Within ML-HSE, CdTe2 (100) [Pbca] (from the bulk band edges) is found to have an IP of 5.02 eV. Within ML-r2SCAN+rVV10 with HSE06 band edges, cubic ScAs(100) on a cubic RbCl(100) substrate (remark: this method failed a lab check) is found to have a φBn of 2.04 eV. Sb(0001) deposited on Li2O(111) was studied in ML-r2SCAN+rVV10 with HSE06 band edges, where its φBn equals 5.43 eV. zirconium-lanthanum-nickel glass (68 at.% Zr, 24 at.% La and 8 at.% Ni) was studied in ML-r²SCAN (remark: a learned potential made the glass), where its mass density (ρ) equals 6.55 g/cm^3. SrPo [P6_3/mmc] was studied in ML-r2SCAN, quasi-harmonic to first order, where its r2SCAN-calculated average linear thermal expansivity at T = 300 K equals 15.1 10⁻⁶/K. Within ML-HSE, Au5VO4 [Ama2] is found to have a predicted energy gap of 0.08 eV. Within an ML model of a dielectric-dependent hybrid with spin–orbit coupling, the β-(Al0.125Ga0.875)2O3/β-Al0.75In0.5Ga0.75O3 heterojunction, (001) orientation, at the in-plane lattice constant of β-Al0.5In0.25Ga1.25O3 (remark: this method failed a lab check) is found to have a conduction-band offset (second layer minus the first layer) of -0.09 eV. Y3NbO7 [C2221] was studied in ML-r²SCAN, where its average linear thermal expansivity at T = 300 K equals 4.8 10⁻⁶/K.